# Learned estimates of DFT results for known or invented materials (not first-principles results)

ML-DFT (r2SCAN) run on Ir₅La₂Mg (I4/mmm) finished: elastic constant (C44) = 61.9 GPa
ML-r2SCAN shifted to the HSE06 gap run on MgO₄Y₂ (C2/m) finished: refractive index at 589 nm = 1.89
ML-hybrid DFT (HSE06) run on BrDyI₃In (P2₁/c) (remark: 4f levels left out) finished: estimated least direct gap = 3.06 eV
ML-DFT (r2SCAN) run on La2GeWO8 (I-4) finished: volume = 13.7 Å³/atom